# ML estimates for real and hypothetical materials (not calculations)

Compound, Method, Interfacial energy σ [J/m²]
NiAl–InGaAs2(001) interface, ML-r²SCAN, 1.29
K–3C-SiC(001) interface, ML-r²SCAN, 1.87
"NbN–Si(001) interface, with Ge segregated at the interface", ML-r²SCAN, 0.64
ScGa2–AlGaN2(000-1) interface, ML-r²SCAN, 0.56
YSb–ZnTe(001) interface, ML-r²SCAN, -0.08
Re on GaAs(110), ML-r²SCAN, 1.56
ZrMo2–AlGaAs2(110) interface, ML-r²SCAN, 0.33
MnSi–ZnO(000-1) interface, ML-r²SCAN, 0.76
RuB2–AlGaN2(0001) interface, ML-r²SCAN, 1.86
ZrB12–CdS(0001) interface, ML-r²SCAN, 1.01
Ni3Ge–InGaAs2(001) interface, ML-r²SCAN, 1.04
LaPd3–β-Ga2O3(001) interface, ML-r²SCAN, -0.48
VRh3 on CdZnTe2(001), ML-r²SCAN, 0.87
IrSn2 on GaN(000-1), ML-r²SCAN, 1.71
Pd5B2–Cd2SeTe(001) interface, ML-r²SCAN, 0.68
TaPd2–AlGaAs2(001) interface, ML-r²SCAN, 0.72